Task: estimate the ML-r²SCAN+rVV10 result for the (001) surface of PdAsS3 [C2/m].
Answer: predicted surface gap 0.82 eV